Predictions of a model fitted to DFT.

| Formula | Symmetry | Method | Birefringence Δn at 589 nm |
|---|---|---|---|
| rhombohedral K₄ZnN₂ | No. 166 | ML-r²SCAN+rVV10 shifted to the HSE06 gap | 0.55 |
| triclinic K₅H₇Se₄O₁₈ | No. 2 | ML-r²SCAN shifted to the HSE06 gap | 0.037 |
| triclinic Zn₁₂H₁₄N₂Te₆ | No. 2 | ML-r²SCAN+rVV10 shifted to the HSE06 gap | 0.193 |
| monoclinic C₁₃H₁₄O₃S | No. 5 | ML-r²SCAN+rVV10 shifted to the HSE06 gap | 0.220 |